compound  symmetry  system  theory  remark  result
junction between potassium niobate and SrZr0.25Hf0.75O3 on a (001) SrTiO3 substrate  -  -  an ML model of a dielectric-dependent hybrid + SOC  this method failed a lab check  conduction band offset E_c(second layer) − E_c(first layer) 2.97 eV
Se-Ge glass (29 at.% Ge, balance Se)  -  -  ML-r2SCAN+D3  a learned potential made the glass  ΔE_f -0.15 eV atom⁻¹
niobium nickel phosphide NbNiP  P-62m  neutral v_Nb, Nb-rich conditions  ML-r2SCAN meta-GGA  -  formation enthalpy 1.81 eV
W(110) on GaPO4(01−12) (berlinite structure)  -  -  ML-r2SCAN+rVV10 with HSE06 band edges  -  electron Schottky barrier 2.50 eV
Ni-Ti-Bi compound Ni2TiBi  Fm-3m  -  ML-r2SCAN meta-GGA  without LO-TO splitting  highest phonon wavenumber at q = 0 (without LO–TO splitting) 200 cm⁻¹
LaPr2BN4  C2/c  -  ML-r2SCAN+rVV10  -  shear modulus 71 GPa
amorphous SiO2/HfO2 with an oxide layer of 75% Sm and 25% Al  -  -  ML-r2SCAN meta-GGA  a learned potential made the glass; this method failed a lab check; the HfO2 is largely crystalline  threshold voltage shift -0.389 V
silver bismuth calcium fluoride AgBiCa2F8  I422  -  ML-r2SCAN meta-GGA  without LO-TO splitting  highest phonon wavenumber at q = 0 (without LO–TO splitting) 416 cm⁻¹
calcium cadmium oxide Ca2CdO4  I4_1/a  (211) facet  ML-r2SCAN meta-GGA  -  E_vac − E_VBM 4.15 eV
junction between In0.4375Ga0.5625As0.125P0.875 and AlPSb (Sb content 87.5%) on a (001) GaSb substrate  -  -  ML-HSE06 + SOC  this method failed a lab check  valence band offset E_v(first layer) − E_v(second layer) -0.10 eV
barium silicide BaSi2  Pnma  Al_Si, in the growth limit that most favours this defect  ML-r2SCAN with HSE06 band edges  further charges may be stable  E_form (E_F at midgap) 0.96 eV
magnesium zirconium oxide MgZrO3  R3c  H_i  an ML model of the study of a defect (r2SCAN, against HSE06's band edges)  further charges may be stable  formation energy of the defect with the Fermi level at mid-gap, under growth conditions that favour it 0.95 eV